Machine-learning estimates, not calculations

ML-predicted HSE06 gives an extra, interstitial Be atom beside Be replacing a Hf atom in polar orthorhombic HfO2 (remark: shallow levels aren't counted) an energy of the +2/0 transition above the valence band top of 0.93 eV.
estimated HSE06 predicts that the Be_Si-O_C complex in 3C-SiC [F-43m] has a fixed-charge binding energy for Be_Si(-2) + O_C(+2) → Be_Si–O_C(0) of 3.46 eV.